Estimated by a model fitted to DFT

When Ag(100)/Ca₃SiO(001) is calculated with ML-estimated r2SCAN+rVV10 (remark: this method failed a lab check: work of separation), the work of separation is 1.17 J/m².

When P-31m Ta2N(10-10) on Pm-3n Nb3Pt(100) is calculated with ML-estimated r2SCAN+rVV10, the work of separation is 5.38 J/m².

When Zr-terminated SrZrO₃(010) (orthorhombic perovskite type) with a Pd(111) overlayer is calculated with ML-estimated r2SCAN+rVV10 (remark: this method failed a lab check: a work of adhesion's change between two substrates), the work of separation is 1.44 J/m².

When KCl(100)/Cu₂HgSiTe₄(110) is calculated with ML-estimated r2SCAN+rVV10, the work of separation is 0.27 J/m².

When Im-3m Na(110) on Pnma ThSe2(100) is calculated with ML-estimated r2SCAN+rVV10 (remark: this method failed a lab check: work of separation), the work of separation is 0.93 J/m².

We ran ML-estimated r2SCAN+rVV10 on Fm-3m Cu(111) on Fm-3m RbI(110) (remark: this method failed a lab check: work of separation) and found that its work of separation is 0.45 J/m².

When AlB₂(101̄1)/VS₄(111̄) is calculated with ML-estimated r2SCAN+rVV10 (remark: this method failed a lab check: work of separation), the work of separation is 1.76 J/m².

When Pd₃Sn(110)/CuAlS₂(101) is calculated with ML-estimated r2SCAN+rVV10 (remark: this method failed a lab check: work of separation), the work of separation is 1.52 J/m².

When KBr(100)/PbSe(100) is calculated with ML-estimated r2SCAN+rVV10, the work of separation is 0.24 J/m².

We ran ML-estimated r2SCAN+rVV10 on Fm-3m Ir(100) on P4/mmm MnIr(110) and found that its work of separation is 5.66 J/m².

When HfRu(111)/BaHBr(001) is calculated with ML-estimated r2SCAN+rVV10 (remark: this method failed a lab check: work of separation), the work of separation is 0.8 J/m².

When K₃P(101̄0)/NiPS₃(001) is calculated with ML-estimated r2SCAN+rVV10, the work of separation is 0.6 J/m².

When Im-3m W(100) on I4/mcm CoSn2(100) is calculated with ML-estimated r2SCAN+rVV10, the work of separation is 3.27 J/m².

We ran ML-estimated r2SCAN+rVV10 on NdRhO₃(001)/Sb₂Se₃(100) and found that its work of separation is 0.87 J/m².

When ScB₂(0001)/Pd(100) is calculated with ML-estimated r2SCAN+rVV10, the work of separation is 5.38 J/m².

We ran ML-estimated r2SCAN+rVV10 on TaN-terminated TaN(0001) (ε-TaN structure) with a Ta(110) overlayer (remark: this method has passed no lab check, and failed one on pairs that react) and found that its work of separation is 4.36 J/m².

We ran ML-estimated r2SCAN+rVV10 on P6222 NbGe2(0001) on R-3c InF3(01-12) (remark: this method failed a lab check: work of separation) and found that its work of separation is 1.38 J/m².

When TiGa₃(101)/LuRh₂(111) is calculated with ML-estimated r2SCAN+rVV10, the work of separation is 3.99 J/m².

We ran ML-estimated r2SCAN+rVV10 on Sr₂PdO₃(001)/HgF₂(110) and found that its work of separation is 1.56 J/m².

When Al₂SiO₅(001) (andalusite type) with a Co(0001) overlayer is calculated with ML-estimated r2SCAN+rVV10 (remark: this method failed a lab check: a work of adhesion's change between two substrates), the work of separation is 1 J/m².

When Si(100)/KF(100) is calculated with ML-estimated r2SCAN+rVV10, the work of separation is 0.35 J/m².

We ran ML-estimated r2SCAN+rVV10 on TaTe₂(201̄)/NiSi₂(111) and found that its work of separation is 0.69 J/m².

We ran ML-estimated r2SCAN+rVV10 on Cu₂GeTe₃(121)/NdGa₂(0001) and found that its work of separation is 2.16 J/m².

When Fm-3m Al(111) on Pm-3m YbPd(110) is calculated with ML-estimated r2SCAN+rVV10, the work of separation is 2.28 J/m².

When RbGeI₃(110)/BiFeO₃(112̄0) is calculated with ML-estimated r2SCAN+rVV10, the work of separation is 0.6 J/m².

We ran ML-estimated r2SCAN+rVV10 on Fm-3m PbSe(100) on Pnma BaCl2(100) and found that its work of separation is 0.28 J/m².

When Li(110)/SrNbO₃(100) is calculated with ML-estimated r2SCAN+rVV10, the work of separation is 1.12 J/m².

When Ta(110) on MoO3(100) (molybdite structure) is calculated with ML-estimated r2SCAN+rVV10 (remark: this method failed a lab check: a work of adhesion's change between two substrates), the work of separation is 3.43 J/m².

When AuSn₄(010)/Ba₂ZnN₂(001) is calculated with ML-estimated r2SCAN+rVV10 (remark: this method failed a lab check: work of separation), the work of separation is 0.87 J/m².

When Fm-3m KI(110) on I-42m Cu2CdSiTe4(110) is calculated with ML-estimated r2SCAN+rVV10, the work of separation is 0.36 J/m².

When Cu₃Al(001)/Ra(110) is calculated with ML-estimated r2SCAN+rVV10, the work of separation is 1.81 J/m².

We ran ML-estimated r2SCAN+rVV10 on CoSn₂(101)/TiC(100) and found that its work of separation is 1.57 J/m².